## MnInGe<sub>2</sub>W<sub>3</sub>N<sub>4</sub> in Pmmm, orthorhombic
ML-DFT-r2SCAN results
ω<sub>p</sub>: 3.83 eV

## Zr2TaNi3 in R-3m, (01-15) surface
ML-DFT-r2SCAN results
γ<sub>surf</sub>: 2.20 J/m^2

## Ag<sub>2</sub>NiSnO<sub>4</sub> in P2/m, monoclinic
ML-r2SCAN+U results
formation enthalpy: -1.14 eV/atom

## amorphous As73Sc27 oxide
an ML model of a learned potential results
density: 3.61 g cm⁻³

## Ba2TeO in P3121
ML-r2SCAN+rVV10 results
bulk modulus K: 36.8 GPa

## K<sub>2</sub>Hf<sub>2</sub>Zn<sub>2</sub>In<sub>8</sub>O<sub>19</sub> in R3, rhombohedral, V<sub>Zn</sub> migration, ion charge: 2, path: the easiest
ML-HSE06 on a learned potential's paths results
activation energy for migration: 2.18 eV

## Cd<sub>14</sub>SiSe<sub>16</sub> in Cm, monoclinic
ML-r2SCAN+rVV10 results
static relative permittivity: 10.2

## La<sub>3</sub>TlTi<sub>4</sub>O<sub>14</sub> in R-3m, rhombohedral
ML-r2SCAN+U results
bulk modulus K: 182 GPa

## AuCu<sub>3</sub>/BeTe(001) contact
ML-r2SCAN with HSE06 band edges results
remark: this method failed a lab check
electron Schottky barrier: 1.88 eV

## amorphous As13Sb16Se71
ML-r2SCAN+D3 results
remark: a learned potential made the glass
predicted gap without tail states: 1.26 eV

## CuAs<sub>2</sub>Se<sub>6</sub> in C2/m, monoclinic
ML-r2SCAN+rVV10 results
predicted energy band gap: 0.00 eV

## Rb<sub>2</sub>HgPdF<sub>6</sub> in Fm-3m, cubic
ML-r2SCAN, quasi-harmonic to first order results
α<sub>V</sub>/3 at room temperature (r2SCAN): 13.7 10⁻⁶/K

## Tl(0001)/1L ZrS<sub>2</sub> contact
ML-r2SCAN+rVV10 with HSE06 band edges results
remark: this method failed a lab check
electron Schottky barrier: 0.28 eV

## Si/Hg<sub>0.5</sub>Zn<sub>0.5</sub>S<sub>0.9375</sub>Se<sub>0.0625</sub> heterojunction, strained to Si (001)
ML-HSE06 with spin–orbit coupling results
remark: this method failed a lab check
VBO (first layer − the second layer): 0.49 eV

## TiN(001) on a LaInO<sub>3</sub>(001) (orthorhombic perovskite structure) substrate
ML-r2SCAN+rVV10 results
remark: this method failed a lab check
interfacial work of separation: 1.87 J/m^2

## melt-quenched amorphous Ge<sub>62</sub>As<sub>19</sub>Se<sub>19</sub> (at.%)
ML-DFT-r2SCAN results
remark: a learned potential made the glass
static k value: 21.8

## SmCuAl in P-6m2, hexagonal
ML-DFT-r2SCAN results
resistivity ρ at 300 K: 37.7 micro-ohm cm

## Rb3Ta3O6(BO3)2 in P-62m
ML-DFT-r2SCAN results
hole effective mass m<sub>p</sub>*: 5.7 m_e

## Au<sub>2</sub>GeO<sub>3</sub> in Cmc2<sub>1</sub>, orthorhombic, neutral oxygen vacancy (V<sub>O</sub>), under oxygen-rich conditions
ML-DFT-r2SCAN results
energy of formation: 2.09 eV

## HfCu<sub>2</sub>Zn in P6<sub>3</sub>/mmc, hexagonal, V<sub>Cu</sub> migration, path: the easiest
ML-r2SCAN on a learned potential's paths results
activation energy for migration: 1.06 eV

## amorphous SiO<sub>2</sub>/HfO<sub>2</sub> with a mixed-oxide dipole layer (75% Ce, 25% Hg)
ML-DFT-r2SCAN results
remark: a learned potential made the glass; this method failed a lab check; the HfO2 is largely crystalline
threshold voltage shift: -0.558 V

## Nb4Sn7GeRh12 in Cmmm
ML-DFT-r2SCAN results
bulk modulus K: 185 GPa

## two-layer BaPO<sub>3</sub>F slab
ML-r2SCAN+rVV10 results
remark: this method failed a lab check
work of adhesion: 0.292 J/m^2

## MgMnRh2C in P4/mmm, Mg and C on each other's sites, charge: 0
ML-DFT-r2SCAN results
defect formation energy E<sub>form</sub> of a closely spaced antisite pair: 3.19 eV

## melt-quenched amorphous Al<sub>2</sub>O<sub>3</sub>–Nb<sub>2</sub>O<sub>5</sub>–HfO<sub>2</sub>–Y<sub>2</sub>O<sub>3</sub> (43.9 mol% Al<sub>2</sub>O<sub>3</sub>, 28.9 mol% Nb<sub>2</sub>O<sub>5</sub>, 24.6 mol% HfO<sub>2</sub>, 2.6 mol% Y<sub>2</sub>O<sub>3</sub>)
ML-r2SCAN+rVV10 results
remark: a learned potential made the glass
E: 123 GPa

## Sc(10-10)/1L InSe contact
ML-r2SCAN+rVV10 results
unrelaxed interfacial cleavage energy: 5.88 J/m^2

## La<sub>2</sub>GaSn in Amm2, orthorhombic, (010) slab
ML-DFT-r2SCAN results
r²SCAN ΔE<sub>ads</sub>(F): -2.81 eV

## Fe<sub>2</sub>UO<sub>6</sub> in P4<sub>2</sub>/mnm, tetragonal
ML-DFT-r2SCAN results
isotopically pure average lattice thermal conductivity at room temperature (r2SCAN, BTE): 7.2 W/mK

## Sc<sub>6</sub>AsN<sub>5</sub> in C2/m, monoclinic
ML-DFT-r2SCAN results
formation enthalpy: -1.99 eV/atom

## Th2MoOs3 in R-3m, (0001) surface
ML-DFT-r2SCAN results
vacuum work function: 2.69 eV

## film of tetragonal NbAs(001) on cubic La<sub>2</sub>O<sub>3</sub>(110)
ML-r2SCAN+rVV10 results
remark: this method failed a lab check
interfacial work of separation: 1.73 J/m^2

## Ba<sub>2</sub>Nb<sub>2</sub>O<sub>7</sub> in P2<sub>1</sub>/c, monoclinic
ML-DFT-r2SCAN results
predicted energy band gap: 3.26 eV